body-centered cubic niobium, Ag in dilute solid solution
functional: ML-DFT (r2SCAN)
ΔH_sol (elemental solute reference): 0.70 eV

PtSn2(110)/Cu2HgSiTe4(001) Schottky contact
functional: ML-r2SCAN+rVV10 with HSE06 band edges
remark: this method failed a lab check
n-type barrier height: 0.27 eV

Ba3NpZr2O9 in #164
functional: ML-r2SCAN+U
estimated band-gap energy: 2.22 eV

Au in Fm-3m, dilute Al solute
functional: ML-DFT (r2SCAN)
ΔH_sol (elemental solute reference): -0.82 eV

CaYGa2 in #13
functional: ML-DFT (r2SCAN)
G: 33.1 GPa

β-AlGaO3/β-Al0.75In0.25GaO3 on β-Al1.5Ga0.5O3(010)
functional: an ML model of a dielectric-dependent hybrid + spin-orbit coupling
remark: this method failed a lab check
valence band step from the second layer to the first layer: -0.08 eV

CsKLi2Po2 in P4mm
functional: ML-r2SCAN+rVV10
conduction-band effective mass: 0.217 m0

GaAs0.125Sb0.875/In0.75Ga0.25As0.25P0.75 heterojunction, strained to GaAs0.5Sb0.5 (001)
functional: ML-HSE06 + spin-orbit coupling
remark: this method failed a lab check
valence band step from the second layer to the first layer: 1.00 eV

TiGeRuO6 in Pc
functional: ML-GW (G₀W₀@r2SCAN)
estimated band-gap energy: 1.10 eV

La2CoIr3Ge4 in #115
functional: ML-DFT (r2SCAN)
incompressibility: 143 GPa

K2TiSe3 in P21/c, (010) surface
functional: ML-DFT (r2SCAN)
surface energy: 0.20 J m⁻²

ZnIn2ZrN4 in #121
functional: ML-HSE06 with spin-orbit coupling where it matters, averaged at 300 K, over all directions
avg. mh* at the HSE06 level: 1.24 m0

Pd7Au3Zn2 in Fmmm
functional: ML-DFT (r2SCAN)
orientation-averaged linear expansion coefficient α(300 K): 13.9 ppm/K

Na2CoMn2S6 in #12
functional: ML-DFT (r2SCAN)
G: 27.3 GPa

SrAuZnGe2 in #119
functional: ML-r2SCAN, quasi-harmonic to first order
αV/3 at room temperature (r2SCAN): 18.2 ppm/K

film of ZrS(001) on SiO2(101) (I-42d)
functional: ML-r2SCAN+rVV10
remark: this method failed a lab check
ideal work of separation: 1.63 J m⁻²